Ba2Mg3GaGe4 [P-4m2]; ML-r²SCAN; incompressibility K 48 GPa
YGaNi3Sb3Rh3 [P21/m]; ML-r²SCAN; incompressibility K 149 GPa
NaF<sub>3</sub> [Pnma, No. 62]; ML-r²SCAN; incompressibility K 26 GPa
VAu<sub>8</sub>Al<sub>2</sub> [R-3m, No. 166]; ML-r²SCAN; incompressibility K 132 GPa
SrMn<sub>2</sub>Al<sub>11</sub>CrRu<sub>3</sub> [Cmmm, No. 65]; ML-r²SCAN; incompressibility K 102 GPa
Ag<sub>3</sub>BSe<sub>4</sub> [Pmn2<sub>1</sub>, No. 31]; ML-r²SCAN; incompressibility K 58 GPa
Zr<sub>2</sub>Sr<sub>4</sub>N<sub>3</sub>O<sub>2</sub> [Pmn2<sub>1</sub>, No. 31]; ML-r2SCAN+rVV10; incompressibility K 87 GPa
Y<sub>2</sub>CaSn<sub>2</sub> [P4/mbm, No. 127]; ML-r²SCAN; incompressibility K 58 GPa
TiMo<sub>2</sub>B<sub>6</sub> [P6/mmm, No. 191]; ML-r²SCAN; incompressibility K 296 GPa
HgZnAs4 [C2]; ML-r2SCAN+rVV10; incompressibility K 42 GPa
Ra<sub>4</sub>InO<sub>2</sub> [Ima2, No. 46]; ML-r2SCAN+rVV10; incompressibility K 27 GPa
Y4Fe2Sn5 [C2/m]; ML-r²SCAN; incompressibility K 71 GPa
NdBrF2 [P21/m]; ML-r2SCAN+rVV10; incompressibility K 57 GPa
YbIr<sub>5</sub>Ga<sub>4</sub> [P4/mmm, No. 123]; ML-r²SCAN; incompressibility K 216 GPa
Y3MnC4 [Immm]; ML-r²SCAN; incompressibility K 129 GPa
Ho3Cu2Ga3 [Cmcm]; ML-r²SCAN; incompressibility K 85 GPa
LaLiZn<sub>2</sub>V [Imm2, No. 44]; ML-r²SCAN; incompressibility K 58 GPa
La<sub>5</sub>Si<sub>3</sub> [I4/mcm, No. 140]; ML-r²SCAN; incompressibility K 51 GPa
Y21In21Ag15Pt8Au14 [P4/mmm]; ML-r²SCAN; incompressibility K 92 GPa
ThTi<sub>5</sub>Si<sub>2</sub>Ir<sub>6</sub>Ru [Cm, No. 8]; ML-r²SCAN; incompressibility K 221 GPa
La2Mg4CoPd [Amm2]; ML-r²SCAN; incompressibility K 50 GPa
V<sub>2</sub>Fe<sub>4</sub>Sn<sub>3</sub> [P-3m1, No. 164]; ML-r²SCAN; incompressibility K 105 GPa
Sn<sub>5</sub>O<sub>9</sub> [P1, No. 1]; ML-r2SCAN+U; incompressibility K 147 GPa
CdIn2SnO6 [R-3]; ML-r2SCAN+U; incompressibility K 134 GPa
Fe2W(CN)8 [I41/amd]; ML-r²SCAN; incompressibility K 47 GPa
BaAs<sub>3</sub> [C2/m, No. 12]; ML-r²SCAN; incompressibility K 41 GPa
TiPd12 [I4/mmm]; ML-r²SCAN; incompressibility K 187 GPa
Rb<sub>6</sub>OBr<sub>4</sub> [R-3c, No. 167]; ML-r2SCAN+rVV10; incompressibility K 15 GPa
CaZn<sub>2</sub>InAl [Imm2, No. 44]; ML-r²SCAN; incompressibility K 60 GPa
Ca2LaSnO [Pmn21]; ML-r2SCAN+rVV10; incompressibility K 58 GPa
Mg<sub>8</sub>IrAu<sub>2</sub> [C2/m, No. 12]; ML-r²SCAN; incompressibility K 64 GPa
Sr<sub>3</sub>Mg<sub>2</sub>Fe(CO<sub>3</sub>)<sub>6</sub> [P-1, No. 2]; ML-r2SCAN+U; incompressibility K 83 GPa